{"formula": "Mn2ZrO4", "sg": "Imma", "case": "K on Mn's site", "xc": "an ML model of the study of a defect (r2SCAN, against HSE06's band edges, with one trapped carrier's self-interaction removed)", "remark": "further charges may be stable", "defect formation energy for a midgap Fermi level, minimized over the allowed atomic chemical potentials [eV]": 1.2}